Approximate values from a learned model for materials that may not exist:

| compound | space group | case | method | E_f [eV] |
|---|---|---|---|---|
| ScGaSi | C2/m | neutral Si vacancy, Si-rich | ML-DFT-r2SCAN | 0.85 |
| ZnW₃Au₄O₁₅ | Pmmm | neutral O vacancy (V_O), under oxygen-rich conditions | ML-DFT-r2SCAN | 1.76 |
| CuSi₂ | I4/mcm | neutral Cu vacancy (V_Cu), under copper-rich conditions | ML-DFT-r2SCAN | 0.54 |
| Ca4SnO6 | R-3c | neutral O vacancy, O-rich | ML-DFT-r2SCAN | 4.96 |